Values estimated by a neural network for possibly hypothetical materials:

Task: estimate the ML-r2SCAN+U result for Ti₃Pt₃O₁₁ (P6₃/mmc, hexagonal) (at a temperature of 300 K).
Answer: tunnelling percent of conductivity 9

Task: estimate the ML-r2SCAN result for BaScAgSe₂S (Cmcm, orthorhombic) (at a temperature of 300 K).
Answer: tunnelling percent of conductivity 9

Task: estimate the ML-r2SCAN result for AcGaO₃ (Pnma, orthorhombic) (at a temperature of 300 K).
Answer: tunnelling percent of conductivity 11

Q: What does ML-r2SCAN give for Ca2SrH6 (P-3m1) (at 300 K)?
A: The tunnelling percent of conductivity is 5.

Task: estimate the ML-r2SCAN+U result for Sr2YFe3O8 (P4/mmm) (at 300 K).
Answer: tunnelling percent of conductivity 15

Q: What does ML-r2SCAN give for Ba₂NaGaS₄ (P2₁/m, monoclinic) (at a temperature of 300 K)?
A: The tunnelling percent of conductivity is 28.

Task: estimate the ML-r2SCAN+rVV10 result for Ag₃TaSe₃Te (R3m, rhombohedral) (at a temperature of 300 K).
Answer: tunnelling percent of conductivity 4

Q: What does ML-r2SCAN+rVV10 give for sodium disulfide (Na₂S₂) (P6̄2m, hexagonal) (at a temperature of 300 K)?
A: The tunnelling percent of conductivity is 16.

Q: What does ML-r2SCAN+rVV10 give for CsLuS₂ (R3̄m, rhombohedral) (at a temperature of 300 K)?
A: The tunnelling percent of conductivity is 1.

Q: What does ML-r2SCAN+rVV10 give for Bi₂TeSe₂ (R3m, rhombohedral) (at a temperature of 300 K)?
A: The tunnelling percent of conductivity is 7.

Task: estimate the ML-r2SCAN result for Na₃Ca₂RhO₆ (Fddd, orthorhombic) (at a temperature of 300 K).
Answer: tunnelling percent of conductivity 7

Q: What does ML-r2SCAN give for Mg₄Fe₂CuO₈ (I4/m, tetragonal) (at a temperature of 300 K)?
A: The tunnelling percent of conductivity is 5.

Task: estimate the ML-r2SCAN+U result for CaMg₃O₄ (Pm3̄n, cubic) (at a temperature of 300 K).
Answer: tunnelling percent of conductivity 4

Task: estimate the ML-r2SCAN+U result for Ba3CoNb2O9 (P-3m1) (at 300 K).
Answer: tunnelling percent of conductivity 10

Q: What does ML-r2SCAN+U give for V₇Co₈Cu₄MoO₃₂ (I4/mmm, tetragonal) (at a temperature of 300 K)?
A: The tunnelling percent of conductivity is 23.

Task: estimate the ML-r2SCAN result for BaBeHg₂S₄ (Pmc2₁, orthorhombic) (at a temperature of 300 K).
Answer: tunnelling percent of conductivity 22

Task: estimate the ML-r2SCAN result for Li5RhO4 (Pmmn) (at 300 K).
Answer: tunnelling percent of conductivity 8

Q: What does ML-r2SCAN give for ordered Na₂PdTe₀.₂₅S₁.₇₅ (Cm, monoclinic) (at a temperature of 300 K)?
A: The tunnelling percent of conductivity is 15.

Task: estimate the ML-r2SCAN+U result for FeScIrO₆ (P3̄1c, trigonal) (at a temperature of 300 K).
Answer: tunnelling percent of conductivity 7

Q: What does ML-r2SCAN+U give for Sb₂FePdO₆ (Amm2, orthorhombic) (at a temperature of 300 K)?
A: The tunnelling percent of conductivity is 7.

Q: What does ML-r2SCAN+rVV10 give for SmSI (R-3m) (at 300 K)?
A: The tunnelling percent of conductivity is 3.

Q: What does ML-r2SCAN+U+rVV10 give for CoMn₂O₆ (C2/m, monoclinic) (at a temperature of 300 K)?
A: The tunnelling percent of conductivity is 0.

Q: What does ML-r2SCAN+U give for NiHfF₆ (R3̄, rhombohedral) (at a temperature of 300 K)?
A: The tunnelling percent of conductivity is 7.

Task: estimate the ML-r2SCAN result for niobium pentoxide (Nb₂O₅) (Pmmn, orthorhombic) (at a temperature of 300 K).
Answer: tunnelling percent of conductivity 6

Q: What does ML-r2SCAN+rVV10 give for Cs₄ScGa₁₁Sb₁₄ (C2, monoclinic) (at a temperature of 300 K)?
A: The tunnelling percent of conductivity is 7.

Task: estimate the ML-r2SCAN result for CaZnPd2O6 (C2/c) (at 300 K).
Answer: tunnelling percent of conductivity 3

Task: estimate the ML-r2SCAN result for Na₉Lu₄V₃Te₂O₁₆ (C2/m, monoclinic) (at a temperature of 300 K).
Answer: tunnelling percent of conductivity 15

Task: estimate the ML-r2SCAN+U result for MnPtF₆ (R3̄, rhombohedral) (at a temperature of 300 K).
Answer: tunnelling percent of conductivity 5

Q: What does ML-r2SCAN+rVV10 give for AgZn₂AlTe₄ (I4̄2m, tetragonal) (at a temperature of 300 K)?
A: The tunnelling percent of conductivity is 2.

Q: What does ML-r2SCAN give for NaH2AsO4 (Pna21) (at 300 K)?
A: The tunnelling percent of conductivity is 34.

Q: What does ML-r2SCAN give for SrYAgTe₂S (Cmcm, orthorhombic) (at a temperature of 300 K)?
A: The tunnelling percent of conductivity is 8.

Q: What does ML-r2SCAN give for GdZnAsO (R-3m) (at 300 K)?
A: The tunnelling percent of conductivity is 3.